# Predictions of a model fitted to DFT

| Crystal | Space group | System | Method | Remark | Result |
|---|---|---|---|---|---|
| RaHfV2O8 | No. 12 | - | ML-r²SCAN | - | electronic permittivity 3.5 |
| a-Al2Ge2O7/4H-SiC | - | - | ML-r²SCAN with hybrid band edges | a learned potential made the glass; this method failed a lab check | electron barrier 0.3 eV |
| Sr4Sn4Bi2Te6Se3 | No. 15 | - | ML-HSE | - | predicted band gap 0.7 eV |
| Ca2MgZn2CdSe6 | R3 | - | ML-r²SCAN and r²SCAN+rVV10 | - | electronic permittivity 5.3 |
| K4Rb3Tl2Ga3F18 | No. 164 | - | ML-r²SCAN | - | bulk modulus 43 GPa |
| Cs5Er2Zn2Ni3Te18 | No. 2 | - | ML-r²SCAN and r²SCAN+rVV10 | - | electronic permittivity 10 |
| amorphous Ta0.7Hf0.16Ti0.14O2.35 | - | - | ML-r²SCAN+rVV10 | a learned potential made the glass | Young's modulus 101 GPa |
| β-Al1.5In0.5O3–β-Al0.75Ga1.25O3 heterointerface, (010) orientation, at the in-plane lattice constant of β-Al1.25Ga0.75O3 | - | - | an ML model of a dielectric-dependent hybrid with spin–orbit coupling | this method failed a lab check | hole barrier from the first layer into the second -0.2 eV |
| Li3MnO4 | No. 215 | - | ML-r²SCAN+U | - | formation energy -2.0 eV per atom |
| Sr5Ga6O14 | No. 14 | Li(Sr) center | an ML model of the study of a defect (r²SCAN, against HSE06's band edges) | further charges may be stable | defect's formation energy in mid-gap, under the growth that favours it 0.8 eV |
| BiRh2Te3(11-3) slab | No. 4 | - | ML-RPBE | - | adsorption energy of H by RPBE 0.0 eV |
| amorphous Si0.44Mg0.42Y0.14O1.51 | - | - | ML-r²SCAN | a learned potential made the glass | formation energy -3.1 eV/atom |